Estimated by a model fitted to DFT

{"compound": "Fm3̄m HfC(100) on a C2/m TaSb₂(201̄) substrate", "method": "ML-predicted r2SCAN+rVV10", "work of separation [J/m²]": 1.05}
{"compound": "P3̄m1 Zr₅Te₆(101̄1) on a Cmc2₁ BaMgF₄(010) substrate", "method": "ML-predicted r2SCAN+rVV10", "remark": "this method failed a lab check: work of separation", "work of separation [J/m²]": 0.36}
{"compound": "F4̄3m GaAs(100) on an I4₁/a SrZnF₄(001) substrate", "method": "ML-predicted r2SCAN+rVV10", "work of separation [J/m²]": 0.93}
{"compound": "P6̄2m Pd₂Si(101̄0) on a Pnma NiGe(011) substrate", "method": "ML-predicted r2SCAN+rVV10", "work of separation [J/m²]": 2.46}
{"compound": "I4/mcm Nb₅Ge₃(110) on a Pna2₁ MgSiN₂(010) substrate", "method": "ML-predicted r2SCAN+rVV10", "remark": "this method failed a lab check: work of separation", "work of separation [J/m²]": 2.51}
{"compound": "Fd3̄m YIr₂(100) on an I4̄ ZnGa₂Te₄(100) substrate", "method": "ML-predicted r2SCAN+rVV10", "remark": "this method failed a lab check: work of separation", "work of separation [J/m²]": 2.16}
{"compound": "Fm3̄m NiSi₂(110) on an I4/mmm NbGa₃(112) substrate", "method": "ML-predicted r2SCAN+rVV10", "work of separation [J/m²]": 2.21}
{"compound": "P63/mmc Ti(0001) on Fm-3m CoSi2(110)", "method": "ML-predicted r2SCAN+rVV10", "work of separation [J/m²]": 4.84}
{"compound": "P6₃/mcm Hf₅Ge₃(101̄0) on a Pbcn CaNb₂O₆(100) substrate", "method": "ML-predicted r2SCAN+rVV10", "remark": "this method failed a lab check: work of separation", "work of separation [J/m²]": 0.79}
{"compound": "P3121 BaZnO2(01-12) on P-4m2 AlInAs2(100) [zincblende (110)]", "method": "ML-predicted r2SCAN+rVV10", "work of separation [J/m²]": 1.44}
{"compound": "Pm3̄m TiRu(110) on a Pm3̄m TmAu(100) substrate", "method": "ML-predicted r2SCAN+rVV10", "work of separation [J/m²]": 3.4}
{"compound": "P4/mmm CuAu(001) on a P6/mmm SrAg₅(0001) substrate", "method": "ML-predicted r2SCAN+rVV10", "work of separation [J/m²]": 2.61}
{"compound": "P4/mbm Nb₃Si₂(110) on a Fd3̄m LaPt₂(110) substrate", "method": "ML-predicted r2SCAN+rVV10", "work of separation [J/m²]": 3.94}
{"compound": "I4/mcm V5Si3(100) on Fm-3m GeTe(100)", "method": "ML-predicted r2SCAN+rVV10", "remark": "this method failed a lab check: work of separation", "work of separation [J/m²]": 3.26}
{"compound": "P4̄m2 CdZnTe₂(112) [zincblende (110)] on a Fm3̄m Mg₂Si(110) substrate", "method": "ML-predicted r2SCAN+rVV10", "work of separation [J/m²]": 1.32}
{"compound": "P63/mmc Be(10-10) on F-43m SiC(100)", "method": "ML-predicted r2SCAN+rVV10", "remark": "this method failed a lab check: work of separation", "work of separation [J/m²]": 4.36}
{"compound": "I4/mmm Hf₃Te₂(001) on an Imm2 Cu₂GeTe₃(010) substrate", "method": "ML-predicted r2SCAN+rVV10", "work of separation [J/m²]": 0.31}
{"compound": "Pm3̄m TbMg(100) on a P31c Si₃N₄(101̄0) substrate", "method": "ML-predicted r2SCAN+rVV10", "remark": "this method failed a lab check: work of separation", "work of separation [J/m²]": 3.42}
{"compound": "Pm3̄m SrHg(110) on a P6₃/mmc Ho(101̄0) substrate", "method": "ML-predicted r2SCAN+rVV10", "work of separation [J/m²]": 1.64}
{"compound": "I4/mmm In(001) on a R3̄m LaCuO₂(011̄2) substrate", "method": "ML-predicted r2SCAN+rVV10", "remark": "this method failed a lab check: work of separation", "work of separation [J/m²]": 0.71}
{"compound": "PtSi(011)–Pb(111) interface", "method": "ML-predicted r2SCAN+rVV10", "remark": "this method has passed no lab check, and failed one on pairs that react", "work of separation [J/m²]": 1.34}
{"compound": "Pm3̄m LaSn₃(100) on an I4/mmm Ba₂SnO₄(001) substrate", "method": "ML-predicted r2SCAN+rVV10", "remark": "this method failed a lab check: work of separation", "work of separation [J/m²]": 0.72}
{"compound": "P6/mmm TaB2(0001) on I4/mcm CoSn2(101)", "method": "ML-predicted r2SCAN+rVV10", "work of separation [J/m²]": 3.51}
{"compound": "α-cristobalite-structured SiO₂(111)–Pt(111) interface", "method": "ML-predicted r2SCAN+rVV10", "remark": "this method failed a lab check: a work of adhesion's change between two substrates", "work of separation [J/m²]": 0.67}
{"compound": "P63/mmc Nb2AlC(10-10) on I4/mmm Ca4Sb2O(001)", "method": "ML-predicted r2SCAN+rVV10", "remark": "this method failed a lab check: work of separation", "work of separation [J/m²]": 1.23}
{"compound": "Pnna BiNbO₄(010) on a P3̄m1 SnSe₂(0001) substrate", "method": "ML-predicted r2SCAN+rVV10", "work of separation [J/m²]": 0.23}
{"compound": "P63/mmc NiAs(10-10) on C2/c Ta6S(001)", "method": "ML-predicted r2SCAN+rVV10", "work of separation [J/m²]": 4.04}
{"compound": "P21/c LaTaO4(100) on Cmc21 BaZnF4(110)", "method": "ML-predicted r2SCAN+rVV10", "work of separation [J/m²]": 1.49}
{"compound": "F4̄3m NiMnSb(110) on a P6₃/mmc CaIn₂P₂(101̄0) substrate", "method": "ML-predicted r2SCAN+rVV10", "remark": "this method failed a lab check: work of separation", "work of separation [J/m²]": 1.12}
{"compound": "P4132 Ta3Al2C(110) on Fm-3m Rh(111)", "method": "ML-predicted r2SCAN+rVV10", "work of separation [J/m²]": 5.38}
{"compound": "Pm-3m LiTl(100) on I4/mmm MoSi2(001)", "method": "ML-predicted r2SCAN+rVV10", "work of separation [J/m²]": 1.76}
{"compound": "Fdd2 Sr₃As₄(010) on a Pnma MoO₃(100) substrate", "method": "ML-predicted r2SCAN+rVV10", "work of separation [J/m²]": 1.06}